compound, symmetry, functional, CIE L*
monoclinic titanium tantalum carbide (Ti5TaC5), C2/m, ML-r2SCAN meta-GGA, 74.3
triclinic Hf-Ti-In compound Hf3Ti2In3, P-1, ML-r2SCAN meta-GGA, 78.0
orthorhombic Y-Mg-Zn compound Y5MgZn6, Cmmm, ML-r2SCAN meta-GGA, 76.5
Ti8SiNi12Sn6I3, I4/mcm, ML-r2SCAN meta-GGA, 75.8